Surrogate-model predictions

Fd-3m LaMg2(111) on Fm-3m Pd(100); ML-r2SCAN+rVV10; work of separation: 4.1 J m-2